Machine-learning estimates, not calculations

With surrogate HSE06, we obtain for an extra Cu atom between lattice sites next to a single Li interstitial in monoclinic HfO2 (remark: shallow levels aren't counted) a position of the +2/0 level above the VBM of 4.52 eV. With surrogate HSE06, we obtain for the Al_C-As_C pair in 4H-SiC a binding energy of the +2 complex of -0.02 eV.